Surrogate-model predictions

estimated HSE06 predicts that As on the Al site next to K replacing an Al atom in α-Al2O3 has a charge-conserving binding energy for As_Al(0) + K_Al(-2) → As_Al–K_Al(-2) of 0.47 eV.
estimated HSE06 gives Ag on Si's site next to interstitial Cu in alpha-quartz SiO2 [P3221] a neutral-state association energy of 7.54 eV.
ML-HSE06 predicts that Fe on Hf's site next to S on O's site in monoclinic HfO2 has a binding energy (positive if they attract) (Fe_Hf(-1) + S_O(+4) → Fe_Hf–S_O(+3)) of 2.29 eV.
ML-HSE06 gives hafnium on the titanium site beside aluminum replacing a titanium atom in rutile TiO2 a binding energy (positive if they attract) (Al_Ti(+1) + Hf_Ti(0) → Al_Ti–Hf_Ti(+1)) of 0.04 eV.
surrogate HSE06 gives the S-on-O substitution directly beside one K atom in place of a host In atom in bixbyite In2O3 a binding energy associated with K_In(-2) + S_O(0) → K_In–S_O(-2) of 0.41 eV.
estimated HSE06 predicts that the Mg_Sn-Cl_i complex in rutile SnO2 [P42/mnm] has a binding energy (positive if they attract) (Mg_Sn(+1) + Cl_i(+1) → Mg_Sn–Cl_i(+2)) of 1.32 eV.
surrogate HSE06 gives N on As's site next to N on As's site in cubic BAs [F-43m] a binding energy (positive if they attract) (N_As(-1) + N_As(-1) → N_As–N_As(-2)) of 0.23 eV.
surrogate HSE06 gives one Na atom in an interstitial position next to Ca on the Ge sublattice in rutile GeO2 a fixed-charge binding energy (q = -1) of 1.06 eV.
surrogate HSE06 gives the Ba_Al-Al_i pair in wurtzite AlN a charge-neutral pair binding energy of 4.93 eV.
estimated HSE06 gives a nearest-neighbor pair of Ge at a C site and substitutional F on the C sublattice in 4H-SiC [P63mc] a fixed-charge binding energy for F_C(+1) + Ge_C(0) → F_C–Ge_C(+1) of 1.03 eV.
ML-predicted HSE06 predicts that a complex of an Y_Ga substitution and a H interstitial in wurtzite GaN has a binding energy for E_F pinned at the valence band's top of 0.54 eV.
estimated hybrid DFT (HSE06) predicts that a N vacancy adjacent to vanadium at an interstitial site in sinoite (Si$_{2}$N$_{2}$O) has an E$_{bind}$ ((V$_\text{N}$-vanadium$_\text{i}$) (q = +3) formed from V$_\text{N}$ (q = +1) + vanadium$_\text{i}$ (q = +2), > 0 is attractive) of -0.23 eV.